These calculated values have been blurred a little, so none is exact.

Entry for the C-for-As or C-for-P substitution at the heterointerface of In0.5Al0.5As on (001)-oriented InP (impurity sheet density 1.43×10¹⁴ cm⁻²): approximate hybrid DFT (HSE06) interface segregation energy with respect to a bulk-like site in InP = about -0.34 eV.
What does approximate r2SCAN+rVV10 with HSE06 band edges give for the E_c(YSF) - E_c(SiSe2) of P63/mmc YSF(10-10) on Ibam SiSe2(010)? -0.2 eV.
For reference, the approximate r2SCAN+rVV10 with HSE06 band edges electron Schottky barrier for a film of B2 VTc(100) on TiO2(100) [P4_2/mnm] (remark: this method failed a lab check: a barrier's change between two metals on one substrate) is 0.35 eV.
Note that the approximate DFT (r2SCAN) energy of vacancy formation for vacancy-assisted diffusion of substitutional Ru on Ag sites in cubic Ag (Fm-3m, fcc) is 0.88 eV.
We report the approximate DFT (r2SCAN) lowest energy found at a separation of 4.37 Å relative to the nearest-neighbor pair (charge state +2) for a complex of Ti at the Al position and Ge at the Al position (Ti(Al)–Ge(Al)) in wurtzite AlN (P6_3mc) as about -0.09 eV.
The approximate DFT (r2SCAN) data give the migration energy barrier E_m parallel to the (0 0 1) plane for diffusion of interstitial Zn in hexagonal WS2 (P6_3/mmc, bulk 2H, neutral charge state) as about 1.06 eV.
For N on O's site next to interstitial F in monoclinic HfO2 (P21/c) (remark: N_O–F_i can rearrange into a lower defect; F_i can rearrange into a lower defect), the approximate hybrid DFT (HSE06) complex binding energy for E_F = E_v + E_g/2 (energy released on pairing) is about -0.28 eV.
Entry for a complex of La at the Zr position and Al at the Si position (La(Zr)–Al(Si)) in zircon-type ZrSiO4 (remark: the host may rearrange around Al_Si–La_Zr(+1)): approximate hybrid DFT (HSE06) (+/-) level relative to the valence band maximum = about 0.11 eV.
When N on O's site next to Y on Hf's site in monoclinic HfO2 (P21/c) is treated with approximate DFT (r2SCAN), the lowest energy found at a separation of 3.84 Å relative to the nearest-neighbor pair (charge state -2) is about -0.2 eV.
